Rough figures, taken from calculations and perturbed at random

4H-SiC (P63mc), O on C's site next to Sc on Si's site
functional: approximate HSE06 hybrid DFT
transition level above valence band (0/-1): 2.4 eV

monoclinic zirconium oxide, complex of Ga incorporated on the Zr sublattice and Ge incorporated on the Zr sublattice (GaZr–GeZr)
functional: approximate HSE06 hybrid DFT
remark: the host may rearrange around Ga_Zr–Ge_Zr(+1)
transition level above valence band (+1/0): 0.28 eV

wurtzite AlN (P63mc), Ga on Al's site next to interstitial H
functional: approximate HSE06 hybrid DFT
binding energy (positive if they attract) (Ga_Al(0) + H_i(+1) → Ga_Al–H_i(+1)): -0.31 eV

MgO (Fm-3m), F on O's site next to interstitial H
functional: approximate HSE06 hybrid DFT
binding energy (positive if they attract) (Fermi level at mid-gap): -0.17 eV

wurtzite gallium mononitride, complex of Ca incorporated on the Ga sublattice and a Ga self-interstitial (Ca_Ga–Ga_i)
functional: approximate HSE06 hybrid DFT
binding energy (positive if they attract) (Ca_Ga(-1) + Ga_i(+3) → Ca_Ga–Ga_i(+2)): 3.09 eV

fcc metallic rhodium, V_Rh-mediated W_Rh diffusion
functional: approximate r2SCAN meta-GGA
migration barrier (in all three dimensions): 2.7 eV

wurtzite zinc monoxide, complex of Li incorporated on the Zn sublattice and N incorporated on the O sublattice (LiZn–NO)
functional: approximate HSE06 hybrid DFT
remark: at or just beyond a band edge in HSE06
transition level above valence band (-1/-2): 2.85 eV

Cu2O (Pn-3m), Cl on O's site next to Mg on Cu's site
functional: approximate HSE06 hybrid DFT
remark: Cl_O–Mg_Cu can rearrange into a lower defect
binding energy (positive if they attract) (Cl_O(+1) + Mg_Cu(+1) → Cl_O–Mg_Cu(+2)): -0.22 eV